Values estimated by a neural network for possibly hypothetical materials (not calculations).

[ML-r²SCAN+U shifted to the HSE06 gap] BaThF6 (space group R-3, no. 148): reciprocal dispersive power = 93
[ML-r²SCAN+rVV10 shifted to the HSE06 gap] C10H5BrO3 (space group P-1): reciprocal dispersive power = 12.1
[ML-r²SCAN+U shifted to the HSE06 gap] CaSrNi2O6 (space group P-6m2, no. 187): reciprocal dispersive power = 9.9
[ML-r²SCAN shifted to the HSE06 gap] Sc13B6C3N21 (space group P3m1, no. 156): reciprocal dispersive power = 12.9
[ML-r²SCAN shifted to the HSE06 gap] LiScO2 (space group Ibca, no. 73): reciprocal dispersive power = 43.5
[ML-r²SCAN shifted to the HSE06 gap] MgTl3Ni2F18 (space group R-3): reciprocal dispersive power = 12.5
[ML-r²SCAN+U shifted to the HSE06 gap] YZn4Fe4Bi3O16 (space group P4_122, no. 91): reciprocal dispersive power = 15.8
[ML-r²SCAN+rVV10 shifted to the HSE06 gap] NaKBr2 (space group R-3m, no. 166): reciprocal dispersive power = 37.5